Neural-network predictions for possibly hypothetical materials (not simulated directly)

## Ti3Zn2CoTe8 (C2/m, No. 12)
ML-HSE06 results
predicted band gap: 0.2 eV

## Tl5AgSe8 (I-4)
ML-DD-r²SCANH results
predicted band gap: 0.5 eV

## GaSe2H (Immm, No. 71)
ML-GW (G0W0@r²SCAN) results
predicted band gap: 2.2 eV

## ZnSeO4 (zinc selenate) (P212121, No. 19)
ML-HSE06 results
predicted band gap: 4.9 eV

## K2RbTe5Pt3 (P312, No. 149)
ML-HSE06 results
predicted band gap: 0.9 eV

## SbAs2 (C2/m, No. 12)
ML-HSE06 results
predicted band gap: 0.0 eV

## CeNa2Cs3Cl9 (P4212, No. 90)
ML-HSE06 results
predicted band gap: 2.7 eV

## MgBaGeTe4 (I-4, No. 82)
ML-HSE06 results
predicted band gap: 1.3 eV